Estimates for ideal, clean interfaces

At the ML-predicted r2SCAN+rVV10 level, LuS(100) deposited on CuGaS<sub>2</sub>(110) (remark: this method failed a lab check: work of separation) shows an ideal work of separation (W<sub>sep</sub>) of 1.3 J m-2.
At the ML-predicted r2SCAN+rVV10 level, LuPd(100) deposited on Nb<sub>3</sub>S<sub>4</sub>(11-20) shows an ideal work of separation (W<sub>sep</sub>) of 2.32 J m-2.
According to ML-predicted r2SCAN+rVV10, ScAlCO(01-12) deposited on SrCaSn(100) has an ideal work of separation (W<sub>sep</sub>) of 0.85 J m-2.
At the ML-predicted r2SCAN+rVV10 level, W(110) on top of PdSi(011) (MnP structure) (remark: this method has passed no lab check, and failed one on pairs that react) shows a separation work of 3.83 J m-2.